Estimated by a model fitted to DFT

Compound	Theory	Remark	Ideal work of separation [J/m^2]
Pm-3m NiAl(110)/P6/mmm VB₂(10-12)	surrogate r²SCAN+rVV10	-	3.53
Au(001) coating on PtCoO₂(11−20)	surrogate r²SCAN+rVV10	this method has passed no lab check, and failed one on pairs that react	1.88
P6/mmm TiB₂(10-11)/Pnma LaYO₃(100)	surrogate r²SCAN+rVV10	this method failed a lab check: work of separation	1.81
Im-3m Cs(100)/Fm-3m TbTe(100)	surrogate r²SCAN+rVV10	-	0.49
Pm-3m Ba₃SnO(100)/I-42d ZnGeAs₂(100)	surrogate r²SCAN+rVV10	this method failed a lab check: work of separation	1.74
P2₁/c MoO₂(010)/P6₃mc BeO(0001)B	surrogate r²SCAN+rVV10	this method failed a lab check: work of separation	1.34
F-43m ErAuSn(110)/Fm-3m NaI(100)	surrogate r²SCAN+rVV10	-	0.6
Pnma PtSi(011)/R-3m CdCN₂(01-12)	surrogate r²SCAN+rVV10	this method failed a lab check: work of separation	1.11